# Output of a DFT surrogate for real and hypothetical materials (not simulated directly)

ML-r²SCAN+rVV10 predicts that I4/mmm Ba2ZrO4(001) on R-3m Ba3V2O8(01-15) (remark: this method failed a lab check) has a work of separation of 0.65 J m⁻².